TlZnSn5H3F12 in P63/mmc; ML-HSE06, on the structure from r2SCAN; ion-clamped dielectric constant from the HSE06 hybrid functional 3.15
CH3Cl3S in P21/c, monoclinic; ML-HSE06 hybrid DFT; high-frequency dielectric constant 2.82
Tl3SnCl7 in Cm, monoclinic; ML-r2SCAN meta-GGA; high-frequency dielectric constant 3.80
NaSiAsO3 in P63, hexagonal; ML-HSE06 hybrid DFT; high-frequency dielectric constant 2.84
CaCdHg4GeTe7 in P-1; ML-HSE06, on the structure from r2SCAN+rVV10; ion-clamped dielectric constant from the HSE06 hybrid functional 10.7
Cd2SiO4 (cadmium orthosilicate) in Pnma, orthorhombic; ML-r2SCAN+U and HSE06; high-frequency dielectric constant 3.28
LaMn2Fe2F11 in C2/c, monoclinic; ML-r2SCAN+U and HSE06; high-frequency dielectric constant 2.33
Cs2OsO2Br4 in I4/mmm, tetragonal; ML-HSE06 hybrid DFT; high-frequency dielectric constant 3.16